Machine-learning estimates for materials that may not exist (not calculations).

Calculations on N vacancy in Y(CN2)F [Cm] with ML-DFT-HSE06 (remark: further charges may be stable) yield a (+1/0) level relative to the valence band maximum of 3.90 eV.